Surrogate-model predictions

cubic GeTe(100) on top of SiO2(100) [P4_12_12] | ML-r2SCAN+rVV10 | work of separation W_sep 1.49 J/m²
RbYS2(0001) on top of PbS(111) | ML-r2SCAN+rVV10 | work of separation W_sep 0.93 J/m²
P-3m1 Ag2F(10-10) on Pnma GeSe(100) | ML-r2SCAN+rVV10 (remark: this method failed a lab check: work of separation) | work of separation W_sep 0.79 J/m²
Cu(100) on top of Cr3C2(100) | ML-r2SCAN+rVV10 | work of separation W_sep 3.72 J/m²
Fm-3m TbTe(100) on P63/mmc AuSn(10-11) | ML-r2SCAN+rVV10 | work of separation W_sep 1.36 J/m²
KGa3(112) on top of BaZnO2(01-12) | ML-r2SCAN+rVV10 | work of separation W_sep 0.86 J/m²
I4/m Nb4N5(100) on I4/mmm Ba2ZnN2(001) | ML-r2SCAN+rVV10 (remark: this method failed a lab check: work of separation) | work of separation W_sep 2.09 J/m²
FePt(001) on top of NdGa2(0001) | ML-r2SCAN+rVV10 | work of separation W_sep 3.91 J/m²